At the ML-r2SCAN with HSE06 band edges level, lithium incorporated on the strontium sublattice in As4Cu2Mg2Sr3 (space group P-3m1, trigonal) (remark: further charges may be stable) shows a transition level above valence band (0/-1) of 0.0 eV.
According to ML-HSE06 hybrid DFT, interstitial arsenic in As2BeSi (space group I-42d, tetragonal) (remark: further charges may be stable) has a transition level above valence band (0/-1) of 1.1 eV.
According to ML-DD-RSH-CAM, magnesium on the bismuth site in AgBiMgTe3 (space group P2_1/m, monoclinic) (remark: further charges may be stable) has a transition level above valence band (0/-1) of 0.0 eV.
According to ML-r2SCAN with HSE06 band edges, Pt on Nb's site in PtNb2O6 (space group C2/c) (remark: further charges may be stable) has a transition level above valence band (0/-1) of 0.7 eV.
At the ML-r2SCAN+rVV10 with HSE06 band edges level, germanium incorporated on the selenium sublattice in SbSe3Y (space group R3m, rhombohedral) (remark: further charges may be stable) shows a transition level above valence band (0/-1) of 0.3 eV.
According to ML-r2SCAN with HSE06 band edges, silicon incorporated on the phosphorus sublattice in CdP2 (space group Pna2_1, orthorhombic) (remark: further charges may be stable) has a transition level above valence band (0/-1) of 0.7 eV.
At the ML-r2SCAN+rVV10 with HSE06 band edges level, interstitial antimony in B4GaIn3Sb8 (space group C2, monoclinic) (remark: further charges may be stable) shows a transition level above valence band (0/-1) of 0.3 eV.
At the ML-r2SCAN+rVV10 with HSE06 band edges level, arsenic incorporated on the tellurium sublattice in antifluorite K2Te (remark: further charges may be stable) shows a transition level above valence band (0/-1) of 2.1 eV.
According to ML-r2SCAN+rVV10 with HSE06 band edges, arsenic incorporated on the selenium sublattice in P6Rb4Se18Th2 (space group P-1, triclinic) (remark: further charges may be stable) has a transition level above valence band (0/-1) of 1.0 eV.
At the ML-r2SCAN with HSE06 band edges level, an arsenic vacancy defect in As2CdMg2 (space group Pmma, orthorhombic) (remark: further charges may be stable) shows a transition level above valence band (0/-1) of 1.0 eV.
According to ML-r2SCAN with HSE06 band edges, O vacancy in MnV7Fe8O32 (space group Cmcm) (remark: further charges may be stable) has a transition level above valence band (0/-1) of 2.3 eV.
According to ML-HSE06 hybrid DFT, interstitial oxygen in La2O23SnTm3Y9 (space group R-3, rhombohedral) (remark: further charges may be stable; 4f levels left out) has a transition level above valence band (0/-1) of 2.0 eV.
According to ML-DD-RSH-CAM, arsenic incorporated on the silicon sublattice in P2SiZn (space group I-42d, tetragonal) (remark: further charges may be stable) has a transition level above valence band (0/-1) of 2.0 eV.
At the ML-r2SCAN with HSE06 band edges level, sodium incorporated on the calcium sublattice in Ca5N2Se2 (space group C2/m, monoclinic) (remark: further charges may be stable) shows a transition level above valence band (0/-1) of 0.7 eV.
According to ML-HSE06 hybrid DFT, a nitrogen vacancy defect in ZnH4C5SN3 (space group P6_3, hexagonal) (remark: further charges may be stable) has a transition level above valence band (0/-1) of 3.6 eV.
At the ML-DD-RSH-CAM level, N on Se's site in MgSe (space group F-43m) (remark: further charges may be stable) shows a transition level above valence band (0/-1) of 1.3 eV.
At the ML-HSE06 hybrid DFT level, V on Li's site in Li2CN2 (space group I4/mmm) (remark: further charges may be stable) shows a transition level above valence band (0/-1) of 4.2 eV.
According to ML-DD-RSH-CAM, nitrogen incorporated on the tellurium sublattice in Ag2GeSTe2 (space group Cmc2_1, orthorhombic) (remark: further charges may be stable) has a transition level above valence band (0/-1) of 0.1 eV.
At the ML-HSE06 hybrid DFT level, Ga on In's site in In2GaP3 (space group I-4m2) (remark: further charges may be stable) shows a transition level above valence band (0/-1) of 2.0 eV.
According to ML-HSE06 hybrid DFT, germanium incorporated on the antimony sublattice in LaNiSb (space group F-43m, cubic) (remark: further charges may be stable) has a transition level above valence band (0/-1) of 0.0 eV.
At the ML-r2SCAN with HSE06 band edges level, chromium incorporated on the magnesium sublattice in monoclinic Ba2MgO7Si2 (remark: further charges may be stable) shows a transition level above valence band (0/-1) of 5.9 eV.
At the ML-HSE06 hybrid DFT level, nitrogen incorporated on the selenium sublattice in MgSe2 (space group Pa-3, cubic) (remark: further charges may be stable) shows a transition level above valence band (0/-1) of 0.5 eV.
At the ML-HSE06 hybrid DFT level, chromium incorporated on the scandium sublattice in Ba3O9Sc4 (space group R-3m, rhombohedral) (remark: further charges may be stable) shows a transition level above valence band (0/-1) of 4.0 eV.
According to ML-HSE06 hybrid DFT, nitrogen incorporated on the oxygen sublattice in Ba2MgO6W (space group Fm-3m, cubic) (remark: further charges may be stable) has a transition level above valence band (0/-1) of 1.7 eV.